Calculated results with some random noise added

With approximate HSE06, we obtain for the first-neighbour pair formed by an interstitial K atom and C occupying one O site in alpha-quartz SiO2 (space group P3221) (remark: C_O–K_i(+3) may not be converged; C_O–K_i(+2) may not be converged; the host may rearrange around C_O–K_i(+3)) a +3/+2 ionization level above the VBM of 1.73 eV.
Calculations on the B_C substitutional defect directly beside As at a site normally held by Si in 4H-SiC (space group P63mc) with approximate HSE06 yield a +1/0 level relative to the VBM of -0.1 eV.